| compound | space group | method | θD [K] |
|---|---|---|---|
| Y2RhAu3Al4 | P-4m2, no. 115 | ML-DFT (r2SCAN) | 270 |
| SrPd3 | R-3m | ML-DFT (r2SCAN) | 255 |
| Ac4PdLi2Se | P2/m, no. 10 | ML-r2SCAN+rVV10 | 159 |
| HfPd | P63/mmc, no. 194 | ML-DFT (r2SCAN) | 229 |
| SmFeY | P63/mmc, no. 194 | ML-DFT (r2SCAN) | 208 |
| Co5Cu2Al | I4/mmm, no. 139 | ML-DFT (r2SCAN) | 462 |
| Al2Ni3Sn3Os2Ru2 | P1, no. 1 | ML-DFT (r2SCAN) | 369 |
| Np2Mo3Si4 | P21/c, no. 14 | ML-DFT (r2SCAN) | 410 |
| LaRh5As2 | Immm | ML-DFT (r2SCAN) | 334 |
| Ti8IrCu3 | P4/mmm | ML-DFT (r2SCAN) | 421 |
| Ba2RhSb6 | P-3m1, no. 164 | ML-r2SCAN+rVV10 | 183 |
| LaNb2CoRh | P4/mmm | ML-DFT (r2SCAN) | 295 |
| PdV2Se2O4 | P42mc | ML-r2SCAN+rVV10 | 265 |
| Ga3AsTe2Se | Cm, no. 8 | ML-r2SCAN+rVV10 | 246 |
| BaPt3Ga | P4/nmm | ML-DFT (r2SCAN) | 214 |
| Mg14ZrCd | P-43m, no. 215 | ML-DFT (r2SCAN) | 361 |